Estimates for ideal, clean interfaces

## Pm-3m LaCd(110) on P63/mmc Hf(0001)
ML-r2SCAN+rVV10 results
work of separation (WoS): 2.51 J m⁻²